Rough figures, taken from calculations and perturbed at random

Task: estimate the approximate HSE06 result for interstitial O and Be occupying one Si site side by side in 4H-SiC (remark: Be_Si–O_i can rearrange into a lower defect).
Answer: 0/-1 ionization level above the VBM 1.05 eV

Q: What does approximate HSE06 give for a nearest-neighbor pair of a F_i interstitial and substitutional Al on the Ga sublattice in InGaZnO4 (P2/m) (an ordered alloy) (remark: Al_Ga–F_i can rearrange into a lower defect)?
A: The 0/-1 level, VBM-referenced is 1.69 eV.

Task: estimate the approximate HSE06 result for the C_Al-Si_Al pair in corundum (Al2O3) (remark: C_Al–Si_Al(-2) has rearranged away from the named sites; the host may rearrange around C_Al–Si_Al(-2)).
Answer: thermodynamic -1/-2 level above the valence band 5.82 eV

Task: estimate the approximate HSE06 result for the Ge_Zr-N_O pair in monoclinic ZrO2 (P21/c) (remark: Ge_Zr–N_O(+5) has rearranged away from the named sites).
Answer: (+5/+4) level measured from the valence band maximum 0.7 eV

Task: estimate the approximate HSE06 result for the Mg_Hf-Sc_Hf complex in HfZrO4 (Pc) (an ordered alloy) (remark: the host may rearrange around Mg_Hf–Sc_Hf(+2); the host may rearrange around Mg_Hf–Sc_Hf(+1)).
Answer: transition level above valence band (+2/+1) -0.19 eV

Q: What does approximate HSE06 give for Si on the As sublattice with a vacancy on the Ga sublattice as its nearest neighbour in ZB GaAs (remark: Si_As–v_Ga(0) can rearrange into a lower defect; Si_As–v_Ga can rearrange into a lower defect)?
A: The thermodynamic charge transition level (0/-2) from the valence band is 0.37 eV.

Q: What does approximate HSE06 give for the 1NN complex of the Ti-on-Al substitution with Y at a site normally held by Al in wurtzite AlN (P63mc)?
A: The (0/-1) level measured from the valence band maximum is 4.82 eV.

Task: estimate the approximate HSE06 result for Sc replacing a Ga atom next to interstitial N in wurtzite GaN (P63mc).
Answer: transition level above valence band (+2/+1) 0.39 eV

Task: estimate the approximate HSE06 result for germanium replacing an yttrium atom paired with a hydrogen interstitial in cubic Y2O3 (Ia-3).
Answer: (0/-2) level measured from the valence band maximum 4.16 eV

Task: estimate the approximate HSE06 result for C on N's site next to C on Si's site in β-Si3N4.
Answer: transition level above valence band (-1/-3) 4.52 eV

Q: What does approximate HSE06 give for tin replacing a zinc atom in wurtzite ZnO?
A: The +2/+1 thermodynamic level (from VBM) is 2.43 eV.

Q: What does approximate HSE06 give for a C_O substitution paired with a Mg_Ga substitution in β-Ga2O3 (C2/m)?
A: The transition level above valence band (-1/-2) is 3.37 eV.

Task: estimate the approximate HSE06 result for N on O's site next to Sn on Hf's site in monoclinic HfO2 (remark: some electrons of N_O–Sn_Hf(-3) may be the host's own).
Answer: location of ε(-1/-3) above the valence band edge 4.76 eV

Q: What does approximate HSE06 give for the Al_B-V_N pair in bulk hexagonal BN (remark: Al_B–v_N(-1) has rearranged away from the named sites)?
A: The thermodynamic charge transition level (0/-1) from the valence band is 4.01 eV.

Q: What does approximate HSE06 give for an extra, interstitial silicon atom in silicon?
A: The +2/0 level relative to the VBM is 0.5 eV.

Task: estimate the approximate HSE06 result for a Be atom occupying a C site in C (Fd-3m).
Answer: +1/0 level, VBM-referenced 0.25 eV

Q: What does approximate HSE06 give for substitutional N on the O sublattice paired with N replacing an O atom in anatase (TiO2) (remark: a level of N_O–N_O may be missing)?
A: The +2/-2 level relative to the VBM is 3.01 eV.

Q: What does approximate HSE06 give for a vacant oxygen site beside an oxygen vacancy in B1 MgO?
A: The +4/+3 thermodynamic level (from VBM) is 1.6 eV.

Q: What does approximate HSE06 give for substitutional arsenic on the germanium sublattice paired with a nitrogen atom occupying an oxygen site in rutile GeO2?
A: The E(+1/0) − E_VBM is 1.81 eV.

Q: What does approximate HSE06 give for the V_Se defect next to the Re_W substitutional defect in bulk 2H-WSe2?
A: The ε(+1/0) referenced to the valence band edge is 0.07 eV.